Surrogate-model predictions

Task: estimate the estimated r²SCAN+rVV10 result for P6_3/mmc Mg (10-11) grown on Pm-3m YAg (111).
Answer: work of separation W_sep 1.77 J m-2